Machine-learning estimates for known or invented materials (not simulated directly):

Formula  Theory  Remark  W_sep [J/m²]
LaOCl(001) with a CuZn(110) overlayer  ML-r2SCAN+rVV10  this method failed a lab check  0.3
Zr-ended ZrB₂(0001) with an Ag(001) overlayer  ML-r2SCAN+rVV10  this method failed a lab check  3.2
RuAl(110) on Mo2N(101) (anti-anatase structure)  ML-r2SCAN+rVV10  this method failed a lab check  3.8
Li₃PO₄(110) with a CoAl(110) overlayer  ML-r2SCAN+rVV10  this method failed a lab check  0.5
Ti-ended CaTiO₃(010) with a Ni(001) overlayer  ML-r2SCAN+rVV10  this method failed a lab check  1.9
Mo-ended Mo₃Si(110) with an AgMg(110) overlayer  ML-r2SCAN+rVV10  this method failed a lab check  2.8
Ti-ended Ti₂AlN(0001) with a Cu(111) overlayer  ML-r2SCAN+rVV10  this method failed a lab check  4.4
IrO₂(100) with a Ni(111) overlayer  ML-r2SCAN+rVV10  this method failed a lab check  3.1
MoSi₂(001) with a Cu(111) overlayer  ML-r2SCAN+rVV10  this method failed a lab check  3.3
C54-structured TiSi₂(001) with a Co(0001) overlayer  ML-r2SCAN+rVV10  this method failed a lab check  4.1
IrSi(011) with a Rh(001) overlayer  ML-r2SCAN+rVV10  this method failed a lab check  4.4
Ti₅Si₃(101̄0) with a CuAu(101) overlayer  ML-r2SCAN+rVV10  this method failed a lab check  3.1
LaAlO₃(112̄0) with a Cd(0001) overlayer  ML-r2SCAN+rVV10  this method failed a lab check  0.6
rutile-structured GeO₂(110) with an Au(001) overlayer  ML-r2SCAN+rVV10  this method failed a lab check  0.9
Ru(0001) on CoSi2(111) (fluorite structure)  ML-r2SCAN+rVV10  this method failed a lab check  4.5
Fe(110) on CaO(110) (rock salt structure)  ML-r2SCAN+rVV10  this method failed a lab check  1.9
C-ended W₂C(110) with a Hf(0001) overlayer  ML-r2SCAN+rVV10  this method failed a lab check  4.6
SrO(001) with a Ta(110) overlayer  ML-r2SCAN+rVV10  this method failed a lab check  1.3
Co(0001) on Mo-ended MoC(0001) (tungsten carbide structure)  ML-r2SCAN+rVV10  this method failed a lab check  4.9
CeO₂(111) with a Sn(100) overlayer  ML-r2SCAN+rVV10  this method failed a lab check  0.8
zinc blende-structured BN(110) with a Co(0001) overlayer  ML-r2SCAN+rVV10  this method failed a lab check  2.0
Ir(111) on Ta-ended Ta2N(10−11) (ε-Fe2N structure)  ML-r2SCAN+rVV10  this method failed a lab check  5.8
InTaO₄(1̄11) with a Ba(110) overlayer  ML-r2SCAN+rVV10  this method failed a lab check  1.9
Au(001) on TiAl-ended Ti3AlC(001) (antiperovskite structure)  ML-r2SCAN+rVV10  this method failed a lab check  3.4